Gd2HfO5 (space group #63) by ML-HSE06 hybrid DFT → birefringence 0.042
ordered FrMg0.5Zn3.5P3 (space group #2) by ML-r²SCANh, of the electrons alone, at long wavelengths → birefringence 0.198
CsBiTe2 (space group #227) by ML-r²SCAN, of the electrons alone, at long wavelengths → birefringence 0.036
Rb3VBr6 (space group #14) by ML-r²SCAN+U+rVV10 and HSE06 → birefringence 0.014
Ni2TiSi2O8 (space group #4) by ML-r²SCAN+U and HSE06 → birefringence 0.064
Na4SbNb3O12 (space group #146) by ML-HSE06 hybrid DFT → birefringence 0.051
NaBiSe2 (space group I41/amd) by ML-r²SCAN, of the electrons alone, at long wavelengths → birefringence 1.370
Mg2As3O8 (space group #12) by ML-HSE06 hybrid DFT → birefringence 0.321